Estimates for ideal, clean interfaces

According to surrogate r2SCAN+rVV10, a film of β′-NbRu (110) on cubic cobalt monosilicide (100) has an ideal work of separation (W_sep) of 4.52 J/m^2.

According to surrogate r2SCAN+rVV10, Pm-3m LaZn(111) on R-3c Al2O3(01-12) (remark: this method failed a lab check: work of separation) has an ideal work of separation (W_sep) of 1.32 J/m^2.

According to surrogate r2SCAN+rVV10, a film of potassium (110) on aluminum nitride (101̄0) (remark: this method failed its lab check) has a separation work of 0.83 J/m^2.

According to surrogate r2SCAN+rVV10, a film of AlB2-type yttrium disilicide (101̄1) on orthorhombic Pb₂OClF (001) (remark: this method failed a lab check: work of separation) has an ideal work of separation (W_sep) of 0.96 J/m^2.

According to surrogate r2SCAN+rVV10, a film of hexagonal cadmium selenide (0001)A on cubic aluminum antimonide (111)B has an ideal work of separation (W_sep) of 1.61 J/m^2.

At the surrogate r2SCAN+rVV10 level, a film of hexagonal rhenium (101̄0) on enargite Cu₃AsS₄ (010) (remark: this method failed a lab check: work of separation) shows an ideal work of separation (W_sep) of 3.28 J/m^2.

According to surrogate r2SCAN+rVV10, a film of hexagonal BaAg₅ (112̄1) on α-Al (111) has an ideal work of separation (W_sep) of 1.76 J/m^2.

According to surrogate r2SCAN+rVV10, a film of orthorhombic molybdenum trioxide (100) on monoclinic zirconium triselenide (001) has an ideal work of separation (W_sep) of 0.25 J/m^2.

At the surrogate r2SCAN+rVV10 level, a film of hexagonal NdGa₂ (101̄2) on L21 Co₂FeAl (100) shows an ideal work of separation (W_sep) of 3.47 J/m^2.

According to surrogate r2SCAN+rVV10, Pm-3m SrTl(110) on Pm-3m VTc(100) has an ideal work of separation (W_sep) of 2.39 J/m^2.

At the surrogate r2SCAN+rVV10 level, a film of body-centered tetragonal indium (001) on cubic gallium nitride (110) (remark: this method failed a lab check: work of separation) shows an ideal work of separation (W_sep) of 1.35 J/m^2.

According to surrogate r2SCAN+rVV10, Pnma IrSi(101) on P4/mbm Ta3B2(110) has an ideal work of separation (W_sep) of 5.43 J/m^2.